Surrogate-model predictions

Within ML-HSE06, a complex of Mn replacing a Hf atom and S on the O site in monoclinic HfO2 (space group P21/c) (remark: shallow levels aren't counted) is found to have a thermodynamic +1/-1 level above the valence band of 2.43 eV.

Within ML-r2SCAN, migration of interstitial manganese in C (space group Fd-3m) (diamond-cubic, charge +3) is found to have a migration barrier of 2.39 eV.

Within surrogate HSE06, Ag on Si's site next to Au on Si's site in silicon (remark: shallow levels aren't counted) is found to have a thermodynamic charge transition level (-1/-2) from the valence band of 1.05 eV.

Interstitial H and P on the Al sublattice on neighbouring sites in alpha-Al2O3 (space group R-3c) was studied in ML-HSE06 (remark: shallow levels aren't counted), where its +3/+1 thermodynamic level below the CBM equals 4.43 eV.

Within ML-predicted HSE06, the 1NN complex of the Sc_Y substitutional defect with the Sc_Y substitutional defect in cubic Y2O3 (space group Ia-3) is found to have a binding energy at E_F = the conduction band's bottom of -0.01 eV.

A Co atom at an interstitial site beside a Cl interstitial in zircon (ZrSiO4) was studied in estimated HSE06, where its complex binding energy, Cl_i(-1) + Co_i(-1) → Cl_i–Co_i(-2) equals 0.38 eV.

Within ML-predicted HSE06, P on Sc's site next to a vacancy of O in cubic Sc2O3 (space group Ia-3) (remark: shallow levels aren't counted) is found to have a transition level above valence band (+1/0) of 4.14 eV.

H at an interstitial site immediately neighbouring a single Cu interstitial in beta-Ga2O3 (space group C2/m) was studied in surrogate HSE06, where its neutral-state association energy equals 1.01 eV.

Nb occupying one Ga site with substitutional Zn on the Ga site as its nearest neighbour in wurtzite GaN was studied in ML-HSE06, where its binding energy with the Fermi level at the valence band's top equals 0.76 eV.

The Bi_Ge-P_Ge complex in zinc-blende SiGe (an ordered alloy) was studied in ML-HSE06, where its binding energy (positive if they attract) (Bi_Ge(+1) + P_Ge(+1) + 2 e⁻ → Bi_Ge–P_Ge(0)) equals 0.19 eV.

Within estimated HSE06, germanium on the zirconium site paired with a carbon atom at an interstitial site in m-ZrO2 is found to have a binding energy (positive if they attract) (Fermi level at the conduction band's bottom) of -0.13 eV.

Ga in place of one S atom paired with Sc substituting for Mo in bulk 2H-MoS2 was studied in ML-HSE06 (remark: shallow levels aren't counted), where its transition level above valence band (-1/-2) equals 1.18 eV.